Estimated by a model fitted to DFT

Formula & Space group & Case & Method & Result \\
\hline
4H-silicon carbide & - & As–Zn defect pair (As$_{\mathrm{Si}}$–Zn$_{\mathrm{C}}$) & ML-estimated HSE06 & binding energy (Fermi level in the middle of the gap, positive means attraction) 1.53 eV \\
alpha-Al2O3 & R-3c & Ge on Al's site next to interstitial Li & estimated HSE06 & binding energy (Ge$_{\mathrm{Al}}^{1-}$ + Li$_{\mathrm{i}}^{1-}$ ⇌ (Ge$_{\mathrm{Al}}$–Li$_{\mathrm{i}}$)$^{2-}$, positive means attraction) 2.01 eV \\
monoclinic zirconia & - & Co–Ni defect pair (Co$_{\mathrm{i}}$–Ni$_{\mathrm{i}}$) & ML-predicted HSE06 & binding energy (Co$_{\mathrm{i}}^{2+}$ + Ni$_{\mathrm{i}}^{1+}$ ⇌ (Co$_{\mathrm{i}}$–Ni$_{\mathrm{i}}$)$^{3+}$, positive means attraction) -0.18 eV \\